Estimates from a network trained on simulations for known or invented materials (not calculations)

Within ML-r²SCAN+U and HSE06, Fe2Ge2RuPbO8 in P4122, tetragonal is found to have a largest clamped film e31f of 0.137 C/m².
Within ML-r²SCAN+rVV10 and r²SCAN, Ba2LaAlS5 in Cmc21, orthorhombic is found to have a largest clamped film e31f of 0.268 C/m².
Within ML-DFT-r2SCAN, Zr3As2P2O8 in Cmc21, orthorhombic is found to have a largest clamped film e31f of 0.55 C/m².
Within ML-DFT-r2SCAN, CrInTeO6 in P-6c2, hexagonal is found to have a largest clamped film e31f of 0.125 C/m².
Within ML-r²SCAN+U and HSE06, MgMn(SeO4)2 in I-4m2, tetragonal is found to have a largest clamped film e31f of 0.48 C/m².
Within ML-r²SCAN and HSE06, CuCr2TeO6 in P1, triclinic is found to have a largest clamped film e31f of 0.96 C/m².
Within ML-r²SCAN+U and HSE06, BaBi3Fe3TiO12 in R3, rhombohedral is found to have a largest clamped film e31f of 4.5 C/m².
Within ML-DFT-r2SCAN, Zn4OF6 in P212121, orthorhombic is found to have a largest clamped film e31f of 0.214 C/m².